Approximate values from a learned model for known or invented materials (not calculations).

ML-r2SCAN+rVV10 run on Ca2EuRe3Cl16 (space group P2_1/c) finished: spacing between the uppermost valence band and the next one of like spin = 0.000 eV
ML-PBEsol run on FeTi7Si8 (space group P-1) finished: mass density = 4.56 g/cm3
ML-r2SCAN run on Hf3N2In (space group P63/mmc) finished: spectral extent of optical hyperbolicity = 0.000 eV
ML-r2SCAN+SOC run on AuBrCl2 (space group P-1) finished: energy separation of the spin-split valence bands = 0.00 meV